Estimates for ideal, clean interfaces

| formula | functional | remark | ideal work of separation [J m-2] |
|---|---|---|---|
| P63/mcm Hf5Al3N(10-10) grown on F-43m CdS(100) | ML-estimated r²SCAN+rVV10 | this method failed a lab check: work of separation | 2.29 |
| Fm-3m HfC(100) grown on P63/mmc Tc(0001) | ML-estimated r²SCAN+rVV10 | - | 3.57 |
| I41/a BaMoO4(101) on Pnma GeS(001) | ML-estimated r²SCAN+rVV10 | - | 0.33 |
| P42/nmc ZrO2(101) grown on I4/mcm RbN3(100) | ML-estimated r²SCAN+rVV10 | - | 0.73 |
| P42/mnm RuO2(100) on Fm-3m CaF2(110) | ML-estimated r²SCAN+rVV10 | this method failed a lab check: work of separation | 0.73 |
| Pm-3m ThRh3(111) grown on P-3m1 BaMg2Bi2(0001) | ML-estimated r²SCAN+rVV10 | this method failed a lab check: work of separation | 1.95 |
| P-3m1 PtTe2(0001) grown on Fm-3m VN(100) | ML-estimated r²SCAN+rVV10 | - | 0.79 |
| R-3 BiI3(01-12) grown on P21/m In6S7(100) | ML-estimated r²SCAN+rVV10 | - | 0.46 |
| Fd-3m LaNi2(100) grown on P-4m2 AlGaAs2(001) [zincblende (100)] | ML-estimated r²SCAN+rVV10 | this method failed a lab check: work of separation | 2.42 |
| P63/mmc GaS(0001) grown on R-3m Ba2NF(01-12) | ML-estimated r²SCAN+rVV10 | - | 0.42 |
| Pnma LaGaO3(001) grown on Fd-3m Ge(110) | ML-estimated r²SCAN+rVV10 | - | 1.55 |
| Fdd2 PdF4(110) grown on Pmc21 InGaN2(110) [wurtzite (10-10)] | ML-estimated r²SCAN+rVV10 | - | 2.22 |